# Surrogate-model predictions for real and hypothetical materials (not first-principles results)

ML-HSE06 run on PbHfGa2O7 (P-1) finished: estimated band gap = 2.9 eV
ML-r²SCAN run on Ba2YbB2O6 (C2/m) finished: estimated band gap = 0.0 eV
ML-r²SCAN+rVV10 with HSE06 band edges run on F-43m ScPdSb(110) on Pnma CsPbBr3(010) finished: valence offset (film less substrate) = 1.5 eV
ML-r²SCAN run on ThK4O4 (C2/m) finished: hole mass = 5 m_e
ML-r²SCAN run on CdNa3KO4 (C2/c) finished: mean electron effective mass = 0.6 electron masses
ML-r²SCAN run on Ba7La2ZnSi3Au18 (P2) finished: formation energy = -0.7 eV per atom
ML-RPBE run on Cu3Ga3Zn4Sc4Y2Ge2 (P4/nmm), (102) surface finished: adsorption energy of H by RPBE = -0.8 eV
ML-r²SCAN run on GaCoNdH (P4/nmm) finished: resistivity at 300 K = 49 μΩ cm